Values estimated by a neural network for materials that may not exist (not simulated directly)

ML-r2SCAN+rVV10 with HSE06 band edges gives a ZrPtGe(001) (Pnma)/Ba3In2O6(001) (I4/mmm) Schottky contact (remark: this method failed a lab check) an electron Schottky barrier of -0.4 eV. ML-HSE06 with spin–orbit coupling predicts that AlAs0.5625Sb0.4375/Al0.5625Ga0.4375As on Ge0.9375Sn0.0625(001) (remark: this method failed a lab check) has a conduction band offset ΔEc (positive if lower in the first layer) of 0.1 eV. ML-r²SCAN predicts that CaLa2Au3 (P4/mmm, #123) has a formation energy of -0.8 eV/atom. ML-r2SCAN+U predicts that FeZnCrO4 (Imma, #74) has an incompressibility of 191 GPa.